A fitted model's guesses for materials that may not exist (not calculations)

ML-DFT (r2SCAN) run on Y3Mg3AgZn2 in P-62m finished: imaginary part of the interband dielectric function at 5 eV = 5.95